Estimates, from a fitted model

Table. ML-estimated fusion temperature [K].
EuSO3 (Pnma, #62): 1228
Ca0.7Sr0.3F2: 1556
KReS4: 865
Sn7Co3 (Im-3m, #229): 1092
Sn4As2SI6Br6: 487
Ti2HfK4Cl16: 705
Sn2TlBr5: 559
BeSiBr6: 360